{"formula": "SiGe (100) covered by TiRu", "xc": "ML-r2SCAN with HSE06 band edges", "remark": "this method failed a lab check", "barrier height ΦBn [eV]": 0.57}
{"formula": "cubic Si (100) covered by tetragonal Cu2CdGeSe4 (103)", "xc": "ML-r2SCAN+rVV10 with HSE06 band edges", "ΔEv (film relative to the substrate) [eV]": -0.09}